Estimated by a model fitted to DFT

Within ML-estimated HSE06 hybrid DFT, a substitutional hafnium impurity at the strontium site adjacent to a substitutional silicon impurity at the titanium site in antiferrodistortive SrTiO₃ is found to have a binding energy for Hf_Sr⁺ + Si_Ti⁰ → (Hf_Sr-Si_Ti)⁺ (positive means attraction) of -0.07 eV.
Within ML-HSE06 hybrid DFT, diffusion of the C_Te-V_Te complex in zinc blende ZnTe (2+ charge state) is found to have a migration barrier of 1.66 eV.
Within ML-HSE06 hybrid DFT, a vacancy of Zn next to interstitial N in wurtzite ZnO [P63mc] (remark: shallow levels aren't counted) is found to have an acceptor level (-/0) above E_v of 1.65 eV.
Within ML-HSE06 hybrid DFT, a substitutional silver dopant adjacent to interstitial fluorine in c-Si (remark: shallow levels aren't counted) is found to have an acceptor level (-/0) above E_v of 0.84 eV.
Co migration by the interstitial mechanism in Si2N2O [Cmc21] (orthorhombic, charge +3) was studied in estimated r2SCAN meta-GGA, where its migration barrier equals 0.67 eV.
A substitutional nitrogen impurity at the oxygen site adjacent to a substitutional sodium impurity at the yttrium site in bixbyite Y₂O₃ was studied in estimated HSE06 hybrid DFT, where its binding energy for Fermi level in the middle of the gap (positive means attraction) equals -0.19 eV.
Within estimated HSE06 hybrid DFT, a substitutional chlorine impurity at the oxygen site adjacent to interstitial fluorine in bixbyite In₂O₃ is found to have a binding energy for Cl_O⁺ + Fᵢ⁰ → (Cl_O-Fᵢ)⁺ (positive means attraction) of 0.2 eV.
Within ML-HSE06 hybrid DFT, a silicon-on-carbon antisite adjacent to interstitial cobalt in 4H-SiC [P6₃mc] (remark: shallow levels aren't counted) is found to have a triple donor level (2+/3+) above E_v of 0.16 eV.
Within ML-HSE06 hybrid DFT, Nb on Al's site next to Zr on Al's site in alpha-Al2O3 [R-3c] (remark: shallow levels aren't counted) is found to have an acceptor level (-/0) above E_v of 6.66 eV.
C on As's site next to interstitial Na in cubic BAs [F-43m] was studied in ML-estimated HSE06 hybrid DFT, where its binding energy for C_As⁻ + Naᵢ⁺ → (C_As-Naᵢ)⁰ (positive means attraction) equals 0.67 eV.
Hf on O's site next to Y on Zr's site in HfZrO4 [Pc] (an ordered alloy) was studied in estimated HSE06 hybrid DFT, where its binding energy for Hf_O²⁺ + Y_Zr⁻ → (Hf_O-Y_Zr)⁺ (positive means attraction) equals 0.73 eV.
Within surrogate r2SCAN meta-GGA, chromium interstitial migration in tetragonal ZrO₂ (1+ charge state) is found to have a migration barrier of 1.65 eV.